# Values estimated by a neural network for known or invented materials (not calculations)

1. CuAl3O5 (#11): ML-r2SCAN meta-GGA widest phonon gap 0 cm-1
2. Na2AgBi (Cmcm): ML-r2SCAN+rVV10 shifted to the HSE06 gap birefringence at 589 nm 1.5
3. Ce5NiS2 (#55): ML-r2SCAN+rVV10 highest plasma frequency 2.1 eV
4. ZrGe2O6 (#15): ML-r2SCAN meta-GGA zero point energy 75 meV/atom
5. Sr5Ni2O8 (#139): ML-r2SCAN meta-GGA electron mass (along c) 6 m_e
6. Ru6S7 (#87): ML-r2SCAN meta-GGA interband ε2 (5 eV) 7.0
7. RbK3(O2)3 (R-3c): ML-r2SCAN meta-GGA sunlight absorbed by an opaque piece 84 %
8. junction between GaAs and In0.4375Al0.5625As0.9375Sb0.0625 (substrate: InP0.8125Sb0.1875(110)): ML-HSE06 with spin–orbit coupling estimated first layer's gap 0.33 eV
9. C10H10AgF6N4PS (#18): ML-r2SCAN+rVV10 shifted to the HSE06 gap refractive index at 589 nm 1.7
10. SrPd2Si (#166): ML-r2SCAN meta-GGA sunlight absorbed by an opaque piece 36 %
11. Hf3TeS8 (#166): ML-r2SCAN+rVV10 shifted to the HSE06 gap refractive index at 589 nm (along c) 3.2
12. Na2Ti(BO3)2 (#166): ML-r2SCAN+rVV10 shifted to the HSE06 gap refractive index at long wavelengths 1.8